Estimates, from a fitted model

# ML-estimated Young's modulus [GPa]; ML-estimated formation enthalpy [eV/atom]
Ta<sub>0.7</sub>Fe<sub>0.3</sub> 250, -0.08
Sr(HO)2 48, -2.01
YTeCo<sub>4</sub> 130, -0.35
VCr<sub>2</sub>S 230, -0.53
Mo0.95O0.05NbV 170, -0.14
Ti6InGeC4 290, -0.87
GaGeNd 120, -0.78
DyCe<sub>6</sub>Sb<sub>6</sub>HO<sub>22</sub> 120, -2.76
Lu<sub>2</sub>Se<sub>2</sub>O<sub>7</sub> 100, -2.37
ReWV 360, -0.21
HfZrNiC<sub>3</sub> 330, -0.67
MnFe<sub>3</sub>Ni<sub>4</sub> 190, -0.10
MnNbV 180, -0.13
Ca<sub>5</sub>Pd<sub>3</sub> 47, -0.59
Na6HfS5 46, -1.48
Ba2YNbPdSe7 57, -1.53
YRu2SiN 260, -0.94
Hf<sub>5</sub>Ga<sub>2</sub>B<sub>3</sub> 260, -0.69
Co7Ti2 (C2/m) 170, -0.25
Mn0.37Fe0.63NiGe 160, -0.28
NiMnP0.7N0.3 210, -0.51
O<sub>3</sub>Mg<sub>2</sub> 240, -2.47
Ti0.59V0.41C 480, -0.80
Ti<sub>0.85</sub>Nb<sub>0.15</sub>C<sub>0.9</sub> 470, -0.98